CsRe2Si17 (Fd-3m) was studied in ML-r²SCAN, where its shear sound velocity equals 4.3 km/s.

Within ML-r²SCAN, Ni5Ge2Mo4Ir2Pd6 (Cmmm) is found to have a shear sound velocity of 2.7 km/s.

BaPdBiGe (Cmcm, No. 63) was studied in ML-r2SCAN+rVV10, where its shear sound velocity equals 1.8 km/s.

Within ML-r2SCAN+rVV10, PrMg2Sb (Pmmm) is found to have a shear sound velocity of 2.4 km/s.